Surrogate-model predictions

Task: estimate the ML-estimated hybrid DFT (HSE06) result for a substitutional In impurity at the Si site neighboring a substitutional B impurity at the C site in 4H-SiC (remark: shallow levels aren't counted).
Answer: acceptor level (0/-) above E$_{v}$ 1.12 eV